Machine-learning estimates, not calculations

formula, space group, case, theory, migration barrier [eV]
tetragonal titanium(IV) oxide (TiO2), P42/mnm, "diffusion of O-site F via O vacancies, rutile, 3+ charge state", ML-HSE06, 0.99
gallium monophosphide (GaP), -, "diffusion of P-site C via P vacancies, 2+ charge state", ML-estimated r²SCAN, 2.38